## interface between Sb(0001) and zircon-type HfSiO4(100)
ML-r2SCAN+rVV10 with HSE06 band edges results
n-type Schottky barrier height: 2.67 eV

## interface between Mg(0001) and TiO2-terminated cubic perovskite-type BaTiO3(001)
ML-r2SCAN+rVV10 with HSE06 band edges results
n-type Schottky barrier height: -0.17 eV